Rough figures, taken from calculations and perturbed at random.

Approximate HSE06 predicts the charge-state transition level (-2/-3) referenced to the VBM for As on Si's site next to a vacancy of Si in zinc-blende SiGe (F-43m, an ordered alloy) (remark: As_Si–v_Si(-2) can rearrange into a lower defect; As_Si–v_Si(-3) can rearrange into a lower defect) to be about 1.05 eV.
The charge-state transition level (+2/+1) referenced to the VBM that approximate HSE06 assigns to the vacancy-Mg pair (V_{Sc}–Mg_{Sc}) in C-type scandium oxide (remark: Mg_Sc–v_Sc(+2) can rearrange into a lower defect; the host may rearrange around Mg_Sc–v_Sc(+2); Mg_Sc–v_Sc(+1) can rearrange into a lower defect; the host may rearrange around Mg_Sc–v_Sc(+1)) is about -0.11 eV.
This section concerns the Be-Be pair (Be_{B}–Be_{B}) in zinc blende boron nitride, whose charge-state transition level (-1/-2) referenced to the VBM in approximate r2SCAN is 0.7 eV.
Estimated charge-state transition level (+2/+1) referenced to the VBM for the H-vacancy pair (H_{i}–V_{In}) in bixbyite indium oxide (Ia-3) (remark: the host may rearrange around v_In–H_i(+2); the host may rearrange around v_In–H_i(+1)) (approximate HSE06): 0.6 eV.
[approximate HSE06] The charge-state transition level (+1/0) referenced to the VBM for Sc on Al's site next to a vacancy of Al in wurtzite AlN (P63mc) (remark: Sc_Al–v_Al can rearrange into a lower defect) is 0.56 eV.
The table lists the approximate HSE06 acceptor ionization energy (0/-1) for the Si-N pair (Si_{Ge}–N_{O}) in rutile germanium dioxide as 2.14 eV.
What does approximate r2SCAN give for the acceptor ionization energy (0/-1) of C on N's site next to C on N's site in Si2N2O (Cmc21)? 1.07 eV.
Approximate PBE0 charge-state transition level (+4/0) referenced to the VBM for the N-Mg pair (N_{O}–Mg_{Zn}) in IGZO (P2/m, atomically ordered alloy) (remark: Mg_Zn–N_O(+4) has rearranged away from the named sites; Mg_Zn–N_O(+4) may not be converged): 1.96 eV.
The acceptor ionization energy (0/-1) that approximate HSE06 assigns to C substituting for Al in alpha-alumina is 5.42 eV.
Estimated charge-state transition level (-1/-2) referenced to the VBM for Ag on Zn's site next to N on O's site in wurtzite ZnO (P63mc) (remark: at or just beyond a band edge in HSE06) (approximate PBE0): about 2.83 eV.
What does approximate r2SCAN give for the charge-state transition level (+3/+1) referenced to the VBM of the Ge-F pair (Ge_{Ga}–F_{N}) in wurtzite gallium nitride? about 1.09 eV.
At the approximate HSE06 level, the charge-state transition level (+3/+1) referenced to the VBM for the H-vacancy pair (H_{i}–V_{O}) in low quartz (silica) (remark: v_O–H_i(+3) is lower with its parts further apart; v_O–H_i(+3) may not be converged) is 1.62 eV.
The value we adopt for the approximate r2SCAN acceptor ionization energy (0/-1) of the O-W pair (O_{i}–W_{Hf}) in HZO (Pc, atomically ordered alloy) is about 3.3 eV.
The approximate r2SCAN value of the charge-state transition level (+1/0) referenced to the VBM for a N interstitial in 4H-silicon carbide (P63mc) (remark: N_i can rearrange into a lower defect) is about 0.40 eV.
